According to ML-DFT (r2SCAN), tetragonal Rh6BeZnGa4 (P4mm, No. 99) has a shear modulus of 99 GPa.
According to ML-DFT (r2SCAN), the (110) face of tetragonal MgHg2CdSe4 (I-42m, No. 121) (from the bulk band edges) has an ionization potential of 5.94 eV.
According to ML-DFT (r2SCAN), the (001) face of tetragonal Tl2MgSnTe4 (I-42m, No. 121) has an ionization potential of 4.87 eV.
According to ML-DFT (r2SCAN), triclinic Yb3Ce3Si14Bi4 (P1, No. 1) has a predicted band gap of 0.00 eV.